Surrogate-model predictions

cubic Al(100) on tetragonal Zr2Ni(110) | surrogate r²SCAN+rVV10 | W_sep: 3.2 J m-2
cubic TbHg(100) on tetragonal Sn(110) | surrogate r²SCAN+rVV10 | W_sep: 2.4 J m-2
Rh(111) on Al-ended Ti2AlC(0001) (211 MAX structure) | surrogate r²SCAN+rVV10 (remark: this method has passed no lab check, and failed one on pairs that react) | W_sep: 5 J m-2
tetragonal Ir3Si(101) on trigonal Pr2O2S(0001) | surrogate r²SCAN+rVV10 (remark: this method failed a lab check: work of separation) | W_sep: 1.7 J m-2
cubic Co2MnGa(110) on cubic Mg2Si(111) | surrogate r²SCAN+rVV10 (remark: this method failed a lab check: work of separation) | W_sep: 1.8 J m-2
TiSi2(111) [Fddd] on orthorhombic NiB(010) | surrogate r²SCAN+rVV10 | W_sep: 2.3 J m-2
cubic Pb(100) on TiSi2(111) [Fddd] | surrogate r²SCAN+rVV10 | W_sep: 1.1 J m-2
W(110)/N-ended Ta2N(−12−11) stack | surrogate r²SCAN+rVV10 (remark: this method has passed no lab check, and failed one on pairs that react) | W_sep: 4.6 J m-2
Be(0001)/MgO(001) stack | surrogate r²SCAN+rVV10 (remark: this method failed a lab check: a work of adhesion's change between two substrates) | W_sep: 0.7 J m-2
hexagonal Os(10-10) on tetragonal AgInS2(110) | surrogate r²SCAN+rVV10 (remark: this method failed a lab check: work of separation) | W_sep: 2.4 J m-2
Fm-3m ZrC(100) on R-3 Ba2BiSbO6(11-20) | surrogate r²SCAN+rVV10 (remark: this method failed a lab check: work of separation) | W_sep: 1.7 J m-2
orthorhombic Cr3C(010) on orthorhombic Cs2S(101) | surrogate r²SCAN+rVV10 (remark: this method failed a lab check: work of separation) | W_sep: 1 J m-2
cubic Nb3Pt(111) on cubic Cu(100) | surrogate r²SCAN+rVV10 | W_sep: 3.5 J m-2
P4/mmm MnIr(112) on P63/mmc Ti2GaN(0001) | surrogate r²SCAN+rVV10 | W_sep: 4.8 J m-2
hexagonal Ho(0001) on cubic Al(100) | surrogate r²SCAN+rVV10 | W_sep: 2.6 J m-2
I4/mmm Pt2Si(101) on P-31m Li2ZrF6(10-10) | surrogate r²SCAN+rVV10 (remark: this method failed a lab check: work of separation) | W_sep: 0.4 J m-2
W(110) [Pm-3n] on rhombohedral AlF3(10-14) | surrogate r²SCAN+rVV10 (remark: this method failed a lab check: work of separation) | W_sep: 1.1 J m-2
rhombohedral Ti5Al2C3(0001) on TiO2(101) [P42/mnm] | surrogate r²SCAN+rVV10 (remark: this method failed a lab check: work of separation) | W_sep: 3.5 J m-2
orthorhombic Co2Si(101) on tetragonal CuAl2(110) | surrogate r²SCAN+rVV10 | W_sep: 4.2 J m-2
monoclinic NbSb2(10-1) on cubic LaRh2(111) | surrogate r²SCAN+rVV10 | W_sep: 2.2 J m-2
R-3c Zr3O(0001) on Fm-3m RbBr(110) | surrogate r²SCAN+rVV10 (remark: this method failed a lab check: work of separation) | W_sep: 0.6 J m-2
tetragonal NbTe4(111) on cubic ThN(111) | surrogate r²SCAN+rVV10 | W_sep: 2.3 J m-2
hexagonal Zr3Al3C5(0001) on cubic Ti3AlN(100) | surrogate r²SCAN+rVV10 | W_sep: 2.8 J m-2
Pnma Nb2C(100) on P63/mmc Nd(0001) | surrogate r²SCAN+rVV10 | W_sep: 3 J m-2